Rough figures, taken from calculations and perturbed at random.

Turning to the carbon–silicon complex (CO–SiGa) in β-gallium(III) oxide, the approximate r²SCAN E(-1/0) - E_VBM amounts to about 2.8 eV.
Using approximate HSE06, we find that the E(-1/+1) - E_VBM for La on Al's site next to interstitial H in alpha-Al2O3 (R-3c) is 5.89 eV.
The approximate HSE06 data give the E(-1/0) - E_VBM for the gallium–sulfur complex (GaSi–SC) in 4H-silicon carbide (P63mc) (remark: at or just beyond a band edge in HSE06) as about 3.5 eV.
For the nitrogen–zinc complex (NO–ZnIn) in c-indium(III) oxide, the E(+3/+4) - E_VBM expected from approximate PBE0 is 1.5 eV.
With the approximate PBE0 functional, the E(+1/+2) - E_VBM for the carbon–hydrogen complex (C_B–H_i) in BN (boron nitride) (F-43m) works out to about 1.44 eV.
When the fluorine–magnesium complex (FO–MgHf) in HfZrO4 (HZO) (Pc, chemically ordered alloy) (remark: the host may rearrange around F_O–Mg_Hf(+1)) is treated with approximate r²SCAN, the E(-1/+1) - E_VBM is 0.15 eV.
Applied to the aluminum–yttrium complex (AlLa–YLa) in hexagonal lanthana (remark: the host may rearrange around Al_La–Y_La(+1)), approximate HSE06 gives the E(0/+1) - E_VBM as 0.90 eV.
Within approximate HSE06, the E(0/+1) - E_VBM for the gallium–selenium complex (GaSi–SeSi) in diamond cubic silicon (Fd-3m) comes to about 0.7 eV.
Note that the approximate HSE06 E(-2/-1) - E_VBM for the silicon–vacancy complex (SiLa–VO) in hexagonal lanthana is about 4.37 eV.
According to approximate r²SCAN, the E(0/+2) - E_VBM for Sc on Mg's site next to interstitial H in MgO (Fm-3m) equals about 3.02 eV.
In this work, the E(+4/+5) - E_VBM for the nitrogen–silicon complex (NO–SiHf) in HfZrO4 (HZO) (Pc, chemically ordered alloy) (remark: N_O–Si_Hf(+5) has rearranged away from the named sites; N_O–Si_Hf(+5) may not be converged; N_O–Si_Hf(+4) has rearranged away from the named sites) at the approximate HSE06 level is about 1.4 eV.
For Cd on Al's site in wurtzite AlN (P63mc), the E(0/+1) - E_VBM at the approximate HSE06 level of theory is 0.80 eV.
Density functional theory with approximate r²SCAN puts the E(-2/+1) - E_VBM for a vacancy of In next to interstitial H in bixbyite In2O3 (Ia-3) (remark: the host may rearrange around v_In–H_i(+1)) at 1.28 eV.
In this work, the E(+3/+4) - E_VBM for the carbon–germanium complex (CO–GeAl) in sapphire (aluminum oxide) (remark: C_O–Ge_Al(+4) may not be converged; C_O–Ge_Al(+3) has rearranged away from the named sites; the host may rearrange around C_O–Ge_Al(+4)) at the approximate HSE06 level is about 1.33 eV.
For the E(-2/0) - E_VBM of the lithium–sulfur complex (LiGa–SO) in monoclinic gallium(III) oxide, approximate PBE0 yields 2.47 eV.
The entry for the lanthanum–nitrogen complex (LaZr–NO) in HfZrO4 (HZO) (Pc, chemically ordered alloy) records the approximate PBE0 E(0/+1) - E_VBM as 2.3 eV.
Here the E(-2/-1) - E_VBM for the boron–boron complex (BC–BSi) in 3C-silicon carbide is given by approximate HSE06 as about 1.77 eV.
